A fitted model's guesses (not simulated directly)

We ran ML-r²SCAN+rVV10 on bilayer NbInTe4 (remark: this method failed a lab check) and found that its interlayer separation energy is 0.32 J m⁻².

When bilayer MoCdTeO6 is calculated with ML-r²SCAN+rVV10 (remark: this method failed a lab check), the interlayer separation energy is 0.55 J m⁻².

We ran ML-r²SCAN+rVV10 on bilayer CrSbTe3 (remark: this method failed a lab check) and found that its interlayer separation energy is 0.32 J m⁻².

We ran ML-r²SCAN+rVV10 on bilayer SnIn2Te4 (remark: this method failed a lab check) and found that its interlayer separation energy is 0.29 J m⁻².

When bilayer NbCoS4 is calculated with ML-r²SCAN+rVV10 (remark: this method failed a lab check), the interlayer separation energy is 0.35 J m⁻².

We ran ML-r²SCAN+rVV10 on bilayer As2O3 (remark: this method failed a lab check) and found that its interlayer separation energy is 0.28 J m⁻².

We ran ML-r²SCAN+rVV10 on bilayer In2Au5 (remark: this method failed a lab check) and found that its interlayer separation energy is 0.47 J m⁻².

When bilayer TaSe2Cl2 is calculated with ML-r²SCAN+rVV10 (remark: this method failed a lab check), the interlayer separation energy is 0.23 J m⁻².

When bilayer VOBr2 is calculated with ML-r²SCAN+rVV10 (remark: this method failed a lab check), the interlayer separation energy is 0.24 J m⁻².

We ran ML-r²SCAN+rVV10 on bilayer Pb3Te4 (remark: this method failed a lab check) and found that its interlayer separation energy is 0.36 J m⁻².

We ran ML-r²SCAN+rVV10 on bilayer TaRuS4 (remark: this method failed a lab check) and found that its interlayer separation energy is 0.36 J m⁻².

When bilayer InSe2 is calculated with ML-r²SCAN+rVV10 (remark: this method failed a lab check), the interlayer separation energy is 0.30 J m⁻².

We ran ML-r²SCAN+rVV10 on bilayer ZrBr2 (remark: this method failed a lab check) and found that its interlayer separation energy is 0.25 J m⁻².

When bilayer InLiSe2S6 is calculated with ML-r²SCAN+rVV10 (remark: this method failed a lab check), the interlayer separation energy is 0.28 J m⁻².

When bilayer BaUS3 is calculated with ML-r²SCAN+rVV10 (remark: this method failed a lab check), the interlayer separation energy is 0.34 J m⁻².

We ran ML-r²SCAN+rVV10 on bilayer ZnIn2Se4 (space group 160) (remark: this method failed a lab check) and found that its interlayer separation energy is 0.34 J m⁻².

When bilayer SiAs2 is calculated with ML-r²SCAN+rVV10 (remark: this method failed a lab check), the interlayer separation energy is 0.29 J m⁻².

When bilayer MoCoTeO6 is calculated with ML-r²SCAN+rVV10 (remark: this method failed a lab check), the interlayer separation energy is 0.54 J m⁻².

When bilayer KGe2H3O3 is calculated with ML-r²SCAN+rVV10 (remark: this method failed a lab check), the interlayer separation energy is 0.26 J m⁻².

When bilayer ThS3 is calculated with ML-r²SCAN+rVV10 (remark: this method failed a lab check), the interlayer separation energy is 0.28 J m⁻².

We ran ML-r²SCAN+rVV10 on bilayer Nb3TeI7 (remark: this method failed a lab check) and found that its interlayer separation energy is 0.26 J m⁻².

We ran ML-r²SCAN+rVV10 on bilayer Ti2TeS (remark: this method failed a lab check) and found that its interlayer separation energy is 0.44 J m⁻².

When bilayer AlCuP2Se6 is calculated with ML-r²SCAN+rVV10 (remark: this method failed a lab check), the interlayer separation energy is 0.27 J m⁻².

We ran ML-r²SCAN+rVV10 on bilayer SbS3 (remark: this method failed a lab check) and found that its interlayer separation energy is 0.28 J m⁻².